# Estimates from a network trained on simulations for materials that may not exist (not first-principles results)

* a-HfO$_2$ with a crystalline Ta$_3$TiN$_4$ metal gate, with 2 O/nm² at the interface: ML-DFT-r2SCAN (remark: a learned potential made the glass) ideal work of separation with unrelaxed surfaces 3.66 J/m²
* In$_{0.4375}$Ga$_{0.5625}$As$_{0.3125}$P$_{0.6875}$/InGaP (In fraction 0.625) heterojunction, strained to GaAs (001): ML-HSE06 + SOC (remark: this method failed a lab check) conduction band offset of In$_{0.625}$Ga$_{0.375}$P with respect to In$_{0.4375}$Ga$_{0.5625}$As$_{0.3125}$P$_{0.6875}$ 0.00 eV
* Na$_3$Bi$_{14}$RuO$_{25}$ (space group P$\bar{4}$2$_1$c, no. 114), O self-interstitial: ML-r2SCAN with HSE06 band edges (remark: further charges may be stable) (+/0) CTL above the VBM 0.74 eV
* monolayer Sb2Te3 on Pd(110): ML-r2SCAN+rVV10 work of separation without relaxation 2.59 J/m²
* RbLaS2 (10-11) on a SnO2 (100) substrate: ML-r2SCAN+rVV10 (remark: this method failed a lab check) work of separation 0.73 J/m²
* FeI$_3$ bilayer: ML-r2SCAN+rVV10 (remark: this method failed a lab check) work of separation 0.215 J/m²
* Cu$_2$In$_2$TeS$_3$ (space group C2, no. 5), interstitial H: an ML model of the study of a defect (r2SCAN, against HSE06's band edges) (remark: further charges may be stable) E$_f$(defect) at E$_F$ = (E$_V$ + E$_C$)/2 for the most favorable chemical potentials 1.36 eV
* BiO(O$_3$) (space group Pmn2$_1$, no. 31): ML-r2SCAN+rVV10 enthalpy of formation -0.45 eV atom⁻¹
* Na2BeS2 (space group Ibam): ML-DFT-r2SCAN enthalpy of formation -1.28 eV atom⁻¹
* Sc7B8O3 (space group P-6m2), (10-11) surface: ML-RPBE DFT-RPBE adsorption energy E$_{ads}$ of H -1.00 eV
* Y6GeP2S3 (space group C2/m), (20-1) surface: ML-RPBE DFT-RPBE adsorption energy E$_{ads}$ of H 0.15 eV
* Y2Ti2N3 (space group C2/m), N migration by the interstitial mechanism, path: the easiest: ML-r2SCAN on a learned potential's paths migration barrier E$_m$ 1.28 eV
* Sc$_4$Ga$_3$ (space group P6/mmm, no. 191): ML-DFT-r2SCAN plasma frequency 3.60 eV
* fcc Rh(100) surface: ML-RPBE DFT-RPBE adsorption energy E$_{ads}$ of C 1.37 eV
* P in Al at 550 K: ML-DFT-r2SCAN grain boundary segregation free energy -0.59 eV
* ZrHf3Ni12 (space group Im-3m): ML-DFT-r2SCAN enthalpy of formation -0.46 eV atom⁻¹